Approximate values from a learned model (not simulated directly).

We ran ML-r2SCAN+U on BaVN6 (space group P-1, #2) and found that its hole effective mass mp* is 3.6 m0.
When non-crystalline La2O3–Ta2O5–ZrO2–GeO2 (44.5 mol% La2O3, 11.7 mol% Ta2O5, 25 mol% ZrO2, 18.8 mol% GeO2) is calculated with ML-r2SCAN+rVV10 (remark: a learned potential made the glass), the Young's modulus (Y) is 89 GPa.
We ran ML-DFT-r2SCAN on RbTaO3 (space group P-1, #2) and found that its hole effective mass mp* is 5.5 m0.
We ran ML-r2SCAN+D4 on AgBiS2 (space group P6_3mc, #186) and found that its formation enthalpy is -0.29 eV atom⁻¹.